Estimated by a model fitted to DFT

At the surrogate HSE06 level, F on O's site next to interstitial N in hexagonal La2O3 (remark: shallow levels aren't counted) shows a 0/-1 level relative to the VBM of 4.75 eV.